Throughout this document, values are a machine-learned model's estimates of what the named functional would produce, not calculations or measurements. Some random noise has been added.

The surrogate r2SCAN data give the segregation energy per dopant atom for a substitutional P atom at the interface of Be (hcp) on Si(110) (remark: an idealized interface) as -1.5 eV.
For Si with a single Ru atom replacing Si sitting right next to an extra C atom between lattice sites, the surrogate HSE06 pair binding strength (energy by which the neutral pair lies below its separate neutral constituents) is 1.5 eV.
System: one Sb atom in place of a host Ge atom at the interface of Ge(110) with an overlayer of Co (hcp) (remark: an idealized interface); functional: surrogate r2SCAN; segregation energy (dopant energy at the best interface site minus that inside the semiconductor): -1.3 eV.
Surrogate HSE06 defect-defect binding energy for a single S atom replacing O adjacent to Al at an interstitial site in zircon, ZrSiO4 (remark: all defects neutral): 0.2 eV.
The surrogate r2SCAN prediction for the relaxed interfacial work of separation of Sb(0001) on ruthenium diboride-type RuB2(110) with 5.3e14 C atoms per square centimetre trapped beneath the film (remark: not checked against measurements) is 0.6 J/m².
When Nb(110) on Zr-ended orthorhombic perovskite-type CaZrO3(010) with a sheet density of 1.0e15 B atoms per cm² between them (remark: this method failed a lab check: a work of adhesion's change between two substrates) is treated with surrogate r2SCAN+rVV10, the relaxed adhesion energy (work per area to split the interface, minimized over which surface keeps the impurity) is 1.7 J/m2.
The surrogate r2SCAN functional places the interface segregation energy (lowest-energy interface site minus semiconductor bulk site) for the B_i defect sitting between the LaIr2 film and the Si(110) surface (remark: an idealized interface) at -3.8 eV.
Entry for ZnTe (F-43m) with the Cl-on-Te substitution sitting right next to substitutional S on the Te site: surrogate HSE06 pair stabilization energy (energy saved by combining two neutral defects into a neutral complex) = 0.39 eV.
Surrogate r2SCAN+rVV10 | a layer of Ru(0001) on a substrate of matlockite-type BiOCl(001) with Mg impurities at 7.9e14 cm⁻² sandwiched between them (remark: this method failed a lab check: a work of adhesion's change between two substrates) | impurity-modified work of separation | 1.17 J/m2
Going by surrogate HSE06, the neutral complex binding energy for Sb on the Te sublattice as a nearest neighbour of Zr at a site normally held by Cd in CdTe should be 1.7 eV.
The entry for NiAl(110)/fluorite-type CoSi2(110) with S at a coverage of 0.68 ML between film and substrate (remark: this method has passed no lab check, and failed one on pairs that react) records the surrogate r2SCAN+rVV10 relaxed separation work (lower of the values for leaving the impurity on the film or on the substrate) as 0.9 J/m2.
What does surrogate r2SCAN+rVV10 give for the work of separation (relaxed separated slabs minus the joined interface, per unit area, with the impurity on its preferred side) of a layer of In(101) on a substrate of fluorite-type CeO2(111) with B at 6.7 atoms per nm² sandwiched between them (remark: this method failed a lab check: a work of adhesion's change between two substrates)? 0.56 J/m².
Question: For a single Nb interstitial at the junction of amorphous Hf0.5Zr0.5O1.45N0.36 and Si(001) (remark: an idealized interface; a learned potential made the glass), what is the segregation energy (energy change on moving the dopant from inside the semiconductor to its most stable interface site) in surrogate r2SCAN? Answer: -1.8 eV.
The entry for the 1NN complex of the Mg_Ga substitutional defect with substitutional Te on the As site in InGaAs2 (P-4m2) records the surrogate HSE06 pair binding energy (neutral charge states, negative if unbound) as about 1.7 eV.
For reference, the surrogate HSE06 total vacancy-dopant binding energy for a vacant site bordered by three Al and one Sn in substitutional positions in Ge (remark: all defects neutral) is 1.67 eV.
